ErMn4Co3O10 has an ML-estimated static relative permittivity of approximately 43.0.